Calculated results with some random noise added

approximate r2SCAN run on HfO2, mobile interstitial Ru in the +2 charge state, polar orthorhombic finished: migration barrier (along [0 0 1]) = 3.84 eV
approximate HSE06 run on alpha-Al2O3 (space group R-3c), Ca on the Al site next to La in place of one Al atom finished: pair binding energy (Ca_Al(0) + La_Al(0) → Ca_Al–La_Al(0)) = 0.62 eV